{"formula": "Au(001) on CaWO4(001) (scheelite structure)", "xc": "ML-r²SCAN+rVV10", "remark": "this method failed a lab check", "interface separation energy [J/m^2]": 0.5}
{"formula": "Bi(0001)/CaO(110) interface", "xc": "ML-r²SCAN+rVV10", "remark": "this method failed a lab check", "interface separation energy [J/m^2]": 0.7}
{"formula": "Cu(001) on RuO2(110) (rutile structure)", "xc": "ML-r²SCAN+rVV10", "remark": "this method failed a lab check", "interface separation energy [J/m^2]": 2.2}
{"formula": "K(110)/layered boron nitride-type BN(0001) interface", "xc": "ML-r²SCAN+rVV10", "remark": "this method failed a lab check", "interface separation energy [J/m^2]": 0.2}
{"formula": "Zn(0001) on Pt2Si(112) (ThH2 structure)", "xc": "ML-r²SCAN+rVV10", "remark": "this method failed a lab check", "interface separation energy [J/m^2]": 2.1}
{"formula": "Al(111)/polar orthorhombic hafnia-type ZrO2(110) interface", "xc": "ML-r²SCAN+rVV10", "remark": "this method failed a lab check", "interface separation energy [J/m^2]": 1.4}
{"formula": "TiN(001)/SrSnO3(001) interface", "xc": "ML-r²SCAN+rVV10", "remark": "this method failed a lab check", "interface separation energy [J/m^2]": 2.0}
{"formula": "Rh(001)/LiYF4(101) interface", "xc": "ML-r²SCAN+rVV10", "remark": "this method failed a lab check", "interface separation energy [J/m^2]": 0.6}
{"formula": "Al(111)/Ti5Si3(10−10) interface", "xc": "ML-r²SCAN+rVV10", "remark": "this method failed a lab check", "interface separation energy [J/m^2]": 2.7}
{"formula": "Ni(001)/Ti-terminated Ti5Si3(10−11) interface", "xc": "ML-r²SCAN+rVV10", "remark": "this method failed a lab check", "interface separation energy [J/m^2]": 4.6}
{"formula": "CuPd(110) on ReB2(10−10) (rhenium diboride structure)", "xc": "ML-r²SCAN+rVV10", "remark": "this method failed a lab check", "interface separation energy [J/m^2]": 4.2}
{"formula": "Ni(111) on MoSi2(110) (molybdenum disilicide structure)", "xc": "ML-r²SCAN+rVV10", "remark": "this method failed a lab check", "interface separation energy [J/m^2]": 4.5}
{"formula": "Ti(0001)/BaWO4(101) interface", "xc": "ML-r²SCAN+rVV10", "remark": "this method failed a lab check", "interface separation energy [J/m^2]": 1.4}
{"formula": "Ce(111)/W-terminated WC(0001) interface", "xc": "ML-r²SCAN+rVV10", "remark": "this method failed a lab check", "interface separation energy [J/m^2]": 3.4}
{"formula": "Re(0001)/MoO2(−101) interface", "xc": "ML-r²SCAN+rVV10", "remark": "this method failed a lab check", "interface separation energy [J/m^2]": 2.3}
{"formula": "Nb(110) on LaGaO3(100) (orthorhombic perovskite structure)", "xc": "ML-r²SCAN+rVV10", "remark": "this method failed a lab check", "interface separation energy [J/m^2]": 2.6}
{"formula": "Ir(111)/B-terminated HfB2(0001) interface", "xc": "ML-r²SCAN+rVV10", "remark": "this method failed a lab check", "interface separation energy [J/m^2]": 4.9}
{"formula": "Au(001)/Mo-terminated Mo2B(001) interface", "xc": "ML-r²SCAN+rVV10", "remark": "this method failed a lab check", "interface separation energy [J/m^2]": 3.9}
{"formula": "Fe(110)/OsB2(210) interface", "xc": "ML-r²SCAN+rVV10", "remark": "this method failed a lab check", "interface separation energy [J/m^2]": 4.1}
{"formula": "Zr(0001)/TaSi2(0001) interface", "xc": "ML-r²SCAN+rVV10", "remark": "this method failed a lab check", "interface separation energy [J/m^2]": 4.4}
{"formula": "Ta(110)/Pt2Si(100) interface", "xc": "ML-r²SCAN+rVV10", "remark": "this method failed a lab check", "interface separation energy [J/m^2]": 4.4}
{"formula": "Os(0001) on RuB2(110) (ruthenium diboride structure)", "xc": "ML-r²SCAN+rVV10", "remark": "this method failed a lab check", "interface separation energy [J/m^2]": 4.8}
{"formula": "Pd(111) on Sc-ended ScB2(0001) (aluminium diboride structure)", "xc": "ML-r²SCAN+rVV10", "remark": "this method failed a lab check", "interface separation energy [J/m^2]": 5.0}
{"formula": "Cr(110) on Si-ended CoSi(111) (FeSi structure)", "xc": "ML-r²SCAN+rVV10", "remark": "this method failed a lab check", "interface separation energy [J/m^2]": 4.1}